Calculated results with some random noise added

approximate HSE06 predicts that substitutional C on the O site paired with As on the Si sublattice at nearest-neighbour distance in α-quartz SiO2 (remark: As_Si–C_O can rearrange into a lower defect) has a location of ε(0/-1) above the valence band edge of 4.8 eV.

approximate HSE06 gives substitutional Ta on the Hf sublattice beside N replacing an O atom in HfZrO4 in Pc (an ordered alloy) a E_B (neutral) of 3.3 eV.

approximate HSE06 predicts that a nearest-neighbor pair of a V_As vacancy and beryllium replacing a boron atom in zinc-blende BAs (remark: Be_B–v_As can rearrange into a lower defect; v_As(0) can rearrange into a lower defect) has a binding energy in the neutral charge state of 1.91 eV.

approximate HSE06 gives C on S's site next to a vacancy of S in bulk 2H-WS2 a binding energy (Fermi level at the valence band's top) of 0.96 eV.

approximate HSE06 gives a missing O atom in zircon-type HfSiO4 a (+2/0) level measured from the valence band maximum of 2.74 eV.

approximate r2SCAN predicts that the +2 state of diffusing Ge interstitials in Y3Al5O12 (garnet) has a migration enthalpy (along [1 1 -1]) of 0.26 eV.

approximate HSE06 gives Ni migration by the interstitial mechanism in ZnSe in F-43m (zinc-blende, charge 0) a migration barrier (in all three dimensions) of 0.41 eV.

approximate HSE06 gives interstitial B atoms with charge +1 in zinc-blende GaAs a migration barrier (in all three dimensions) of 0.93 eV.

approximate HSE06 predicts that a nearest-neighbor pair of a V_Si vacancy and P at a Si site in diamond cubic Si in Fd-3m (remark: the host may rearrange around v_Si(-2)) has a fixed-charge binding energy for P_Si(+1) + v_Si(-2) → P_Si–v_Si(-1) of 1.33 eV.

approximate r2SCAN predicts that Pd_i(0) in quartz-type GeO2 has a migration barrier (along [0 0 1]) of 0.19 eV.

approximate HSE06 predicts that the V_Cu-H_i complex in Cu2O in Pn-3m has a binding energy (positive if they attract) (Fermi level at mid-gap) of 2.48 eV.

approximate HSE06 predicts that a single S atom replacing Ge immediately neighbouring a single Ge vacancy in diamond-cubic Ge in Fd-3m has a thermodynamic +1/0 level above the valence band of 0.2 eV.

approximate HSE06 gives Si on Zr's site next to Y on Zr's site in monoclinic ZrO2 in P21/c (remark: some electrons of Si_Zr–Y_Zr(-3) may be the host's own) a -1/-3 charge-state transition energy above the VBM of 4.94 eV.

approximate HSE06 predicts that Be on Ga's site next to C on O's site in monoclinic Ga2O3 (remark: Be_Ga–C_O(+5) has rearranged away from the named sites; Be_Ga–C_O(+5) may not be converged; C_O(+5) may not be converged) has a binding energy when E_F lies at the host's own trapped hole's level of 5.01 eV.

approximate HSE06 gives substitutional Al on the Si sublattice paired with P in place of one Si atom in ZrSiO4 in I41/amd a +1/0 charge-state transition energy above the VBM of 0.51 eV.

approximate HSE06 predicts that a nearest-neighbor pair of an O vacancy and substitutional Mg on the Ti sublattice in rutile TiO2 (remark: sensitive to the host's soft mode) has a transition level above valence band (0/-1) of 3.36 eV.